Learned estimates of DFT results for possibly hypothetical materials.

ML-r²SCAN run on BaAgRu2O8 in C2/m finished: min. plasma freq. = 0.57 eV
ML-r²SCAN run on ScAgIn in P-62c finished: min. plasma freq. = 1.36 eV
ML-r²SCAN run on YCu5 in P6/mmm, hexagonal finished: min. plasma freq. = 4.90 eV
ML-r²SCAN run on La6NbCo5 in Immm, orthorhombic finished: min. plasma freq. = 2.02 eV